According to ML-r2SCAN+rVV10, the As(01-12)/1L PtSe2 junction has a unrelaxed work of separation of 0.37 J/m².
According to ML-r2SCAN+rVV10, the TiSe2/1L WS2 junction has a unrelaxed work of separation of 0.28 J/m².
At the ML-r2SCAN+rVV10 level, the ZrSiTe/1L SnO junction shows a unrelaxed work of separation of 0.39 J/m².
At the ML-r2SCAN+rVV10 level, monolayer ZrSe2 on CoSi2(110) shows a unrelaxed work of separation of 0.76 J/m².
According to ML-r2SCAN+rVV10, the Nb(110)/1L GeSe junction has a unrelaxed work of separation of 4.53 J/m².
According to ML-r2SCAN+rVV10, monolayer PtS2 on Cr(110) has a unrelaxed work of separation of 2.63 J/m².
At the ML-r2SCAN+rVV10 level, the ZrN(100)/1L GaS junction shows a unrelaxed work of separation of 1.45 J/m².
At the ML-r2SCAN+rVV10 level, the Pb(111)/1L BiOBr junction shows a unrelaxed work of separation of 0.31 J/m².